## RbTiSe3 [No. 2]
ML-r2SCAN+rVV10 results
effective mass of electrons: 1.52 m₀